Estimates, from a fitted model

# ML-estimated atomic volume [Å³]; ML-estimated bulk modulus K [GPa]; ML-estimated Debye temperature [K]
Mo4 Na6 O21 Te2: 13.99 43.7 343
tetragonal Cs1 Rb1 Se1 (P4/nmm): 42.1 15.1 125
Ge1 I1 Pr1: 30.4 28.7 169
Pt<sub>0.85</sub>Pd<sub>0.15</sub>: 15.00 274 243
BPt2: 12.77 251 255
C1 Ni1 Tm1: 13.89 152 333
Co1 Ga2 Nd1: 18.76 90 286
Cu1 Mg1 N8 Re2: 12.29 108 404
Ca1 Cr3 K4 O12: 16.32 32.8 311
CeIn: 29.7 52 179
Al21Re2B6: 13.97 123 524
Ba1 Ge2 N2 O2: 15.13 90 382
Pr2Re3O6: 13.39 158 353
Cl7 Co3 H29 N7 Ni2 O7: 10.12 30.5 370
Ag3 Li1 P1 S6 Sb1: 21.4 35.9 203
As7 Pd20: 14.97 156 210
Al6 Cs2 F34 Sr7: 14.18 50 353
Ga1 Nb5 Sn3: 18.70 150 347
Hf<sub>2</sub>Cu<sub>0.85</sub>Ag<sub>0.15</sub>Sb<sub>3</sub>: 22.2 97 257
Bi2 Ge1 S5: 24.0 35.4 214
LiEuTaS4: 21.8 47.5 244
orthorhombic B2 Er1 Ir1 (Immm): 12.44 216 395
Cs1 F2 N1 O4 S2: 17.62 11.2 173
C<sub>6</sub>Cl<sub>4.2</sub>Br<sub>1.8</sub>: 19.46 10.9 183
Fe1 Ge4 Na1 O10 Rb1: 14.32 69 363
Zn9Te7Se2: 26.7 54 234
Lu3GaN: 19.30 110 308
Zn3AsP: 19.07 68 301
MnAlGaS4: 21.7 48.7 325
Li1 Sb1 Tb1: 23.0 58 257
H16 Ni1 O6 Ta5 V1: 8.41 81 360
Cs1 F6 I2 N1 O4 S2: 20.2 11.4 135